Estimated by a model fitted to DFT

ML-r²SCAN+rVV10 gives B-ended MgB<sub>2</sub>(10−14) (aluminium diboride type) covered by Al(001) (remark: this method has passed no lab check, and failed one on pairs that react) a work of separation W<sub>sep</sub> of 1.8 J/m2.

ML-r²SCAN+rVV10 gives AlF<sub>3</sub>(01-12) with an In(001) overlayer (remark: this method failed a lab check: work of separation) a work of separation W<sub>sep</sub> of 0.2 J/m2.